Q: What does ML-r2SCAN shifted to the HSE06 gap give for CsK3Mg2Pb2 (Pm)?
A: The photon energy at which the direct absorption coefficient reaches 10 μm⁻¹ is 1.20 eV.

Task: estimate the ML-r2SCAN result for CrSrGe$_{3}$ (No. 194).
Answer: elastic constant C$_{11}$ 151 GPa